Rough figures, taken from calculations and perturbed at random

approximate HSE06 gives substitutional silicon on the hafnium site paired with substitutional titanium on the hafnium site (Si_Hf–Ti_Hf) in o-hafnium oxide in Pca21, no. 29 a trap level E_t − E_v (2-/3-) of 4.92 eV.